# Estimates from a network trained on simulations for known or invented materials (not calculations)

With ML-r2SCAN+rVV10, we obtain for amorphous Mo61Al26Ca13 oxide (remark: a learned potential made the glass) a formation energy of -2.6 eV/atom. With ML-r2SCAN+rVV10, we obtain for amorphous Al-Si-O-N (cation ratio Al:Si = 57:43, N/(N+O) = 0.5) (remark: a learned potential made the glass) a formation energy of -2.1 eV/atom. Calculations on amorphous Fe–Sc–B (64 at.% Fe, 19 at.% Sc and 17 at.% B) with ML-r2SCAN (remark: a learned potential made the glass) yield a formation energy of 0.0 eV/atom. Calculations on amorphous Si$_{0.58}$Sc$_{0.23}$Ca$_{0.11}$La$_{0.08}$O$_x$ with ML-r2SCAN+rVV10 (remark: a learned potential made the glass) yield a formation energy of -3.3 eV/atom. With ML-r2SCAN+rVV10, we obtain for amorphous Hf76Al18Si4Zr2 oxynitride with 33% N (remark: a learned potential made the glass) a formation energy of -2.9 eV/atom. Calculations on amorphous Zr–Se–S (19 at.% Zr, 29 at.% Se and 52 at.% S) with ML-r2SCAN+rVV10 (remark: a learned potential made the glass) yield a formation energy of -0.6 eV/atom. Calculations on amorphous B–C–N (21 at.% B, 65 at.% C and 14 at.% N, 2.680 g/cc) with ML-r2SCAN+rVV10 (remark: a learned potential made the glass) yield a formation energy of 0.2 eV/atom. Calculations on amorphous Te$_{0.51}$Si$_{0.4}$Ta$_{0.09}$O$_x$ with ML-r2SCAN+rVV10 (remark: a learned potential made the glass) yield a formation energy of -2.0 eV/atom. With ML-r2SCAN+rVV10, we obtain for amorphous Zn$_{0.71}$Al$_{0.17}$Sn$_{0.08}$Si$_{0.04}$O$_x$ (remark: a learned potential made the glass) a formation energy of -2.0 eV/atom. Calculations on amorphous Al$_{0.56}$W$_{0.44}$O$_x$ with ML-r2SCAN+rVV10 (remark: a learned potential made the glass) yield a formation energy of -2.7 eV/atom. With ML-r2SCAN+rVV10, we obtain for amorphous B$_{0.262}$C$_{0.443}$N$_{0.295}$:H (39 at.% H, 2.820 g/cc) (remark: a learned potential made the glass) a formation energy of 0.0 eV/atom. With ML-r2SCAN+rVV10, we obtain for amorphous La$_{0.45}$Si$_{0.38}$Zr$_{0.17}$O$_x$ (remark: a learned potential made the glass) a formation energy of -3.5 eV/atom. With ML-r2SCAN+rVV10, we obtain for amorphous Si–As–Se (30 at.% Si, 33 at.% As and 37 at.% Se) (remark: a learned potential made the glass) a formation energy of -0.2 eV/atom. With ML-r2SCAN+rVV10, we obtain for amorphous ZrLuTiO$_x$ (Zr:Lu:Ti = 93:4:3) (remark: a learned potential made the glass) a formation energy of -3.7 eV/atom. Calculations on amorphous Ga-Y-O-N (cation ratio Ga:Y = 63:37, N/(N+O) = 0.32) with ML-r2SCAN+rVV10 (remark: a learned potential made the glass) yield a formation energy of -2.2 eV/atom. With ML-r2SCAN+rVV10, we obtain for amorphous Te$_{0.51}$Zr$_{0.44}$Ta$_{0.05}$O$_x$ (remark: a learned potential made the glass) a formation energy of -2.3 eV/atom. Calculations on amorphous Zn94In6 oxynitride with 17% N with ML-r2SCAN+rVV10 (remark: a learned potential made the glass) yield a formation energy of -1.3 eV/atom. Calculations on amorphous Si-Y-O-N (cation ratio Si:Y = 85:15, N/(N+O) = 0.19) with ML-r2SCAN+rVV10 (remark: a learned potential made the glass) yield a formation energy of -2.7 eV/atom. With ML-r2SCAN+rVV10, we obtain for amorphous Nb$_{0.49}$La$_{0.41}$Hf$_{0.1}$O$_x$ (remark: a learned potential made the glass) a formation energy of -3.4 eV/atom. With ML-r2SCAN+rVV10, we obtain for amorphous Zn71Sn10Si11Ga8 oxide (remark: a learned potential made the glass) a formation energy of -1.8 eV/atom. With ML-r2SCAN, we obtain for amorphous Fe72B24W4 (remark: a learned potential made the glass) a formation energy of 0.0 eV/atom. Calculations on amorphous Al$_{0.5}$La$_{0.44}$Zr$_{0.06}$O$_x$ with ML-r2SCAN+rVV10 (remark: a learned potential made the glass) yield a formation energy of -3.5 eV/atom. With ML-r2SCAN+rVV10, we obtain for amorphous As–Te–Se–S (5 at.% As, 33 at.% Te, 5 at.% Se and 57 at.% S) (remark: a learned potential made the glass) a formation energy of 0.1 eV/atom. With ML-r2SCAN+rVV10, we obtain for amorphous B50Si44Ga6 oxide (remark: a learned potential made the glass) a formation energy of -2.7 eV/atom.